ML estimates for materials that may not exist:

Calculations on interstitial Al in Zn2AlPN4 (I-4) with ML-HSE06 (remark: further charges may be stable) yield a transition level above valence band (+1/0) of 4.00 eV.
With ML-r2SCAN, we obtain for Ca3ZrGe3TeO14 (Pc, No. 7) (remark: without LO-TO splitting) a highest zone-center phonon frequency of 859 cm⁻¹.
Calculations on substitutional bismuth on the indium site in ordered In0.75Ga0.25Sb (I-42m, No. 121) (Δμ at the growth limit of lowest defect ΔHf) with ML-r2SCAN+rVV10 with HSE06 band edges (remark: further charges may be stable) yield a formation energy with Fermi level in mid gap of 0.90 eV.
With an ML model of a learned potential, we obtain for amorphous Si40La38Al22 oxide a density of 4.15 g/cm³.
Calculations on a-Ge34Sb58Te8 with ML-r2SCAN with HSE06's shift (remark: a learned potential made the glass; this method failed a lab check) yield an estimated Tauc gap of 0.27 eV.
Calculations on I4/mmm Ca4As2O(001)/R-3m NaLuS2(0001) with ML-r2SCAN+rVV10 with HSE06 band edges yield a valence offset (film less substrate) of 1.69 eV.
Calculations on Al2Cr3O12 (R-3, No. 148) (temperature: 300) with ML-r2SCAN yield a mean lattice thermal conductivity with one isotope of each element at 300 K by the Boltzmann equation in r2SCAN of 1.64 W/(m K).
With an ML model of the study of adsorption in HSE06 (starting from r2SCAN's structures), we obtain for the Pb2Y7Bi6TlTe24 (0001) surface (R3m, No. 160) an adsorption energy of CO by HSE06 of -0.07 eV.
Calculations on amorphous Fe45Al28C27 oxide with ML-r2SCAN+rVV10 (remark: a learned potential made the glass) yield a density of 3.78 g/cm³.
With ML-r2SCAN, we obtain for a neutral manganese-site vacancy in MnB (Cmcm, No. 63) (μ_Mn at the Mn-rich limit) a formation energy of 2.83 eV.
Calculations on K2RbPb2F7 (P4/mmm, No. 123) with ML-r2SCAN yield a mean electron effective mass of 0.62 electron masses.
Calculations on a Ni3Sb/Ge(001) stack with ML-r2SCAN with HSE06 band edges (remark: this method failed a lab check) yield an electron barrier of 0.61 eV.